Predictions of a model fitted to DFT for real and hypothetical materials (not first-principles results)

We ran ML-r2SCAN on monoclinic Co-Pd-Pt compound Co2PdPt8 (C2/m) and found that its atomization energy per atom is 5.45 eV atom⁻¹.
When tetragonal Hf-Zr-Ru compound Hf2ZrRu (P4/mmm) is calculated with ML-r2SCAN, the atomization energy per atom is 6.61 eV atom⁻¹.
When triclinic Cs2Rb12CuAs7S8Cl32 (P-1) is calculated with ML-r2SCAN+rVV10, the atomization energy per atom is 3.09 eV atom⁻¹.
When LaMg9Ga3 (C2/m) is calculated with ML-r2SCAN, the atomization energy per atom is 2.30 eV atom⁻¹.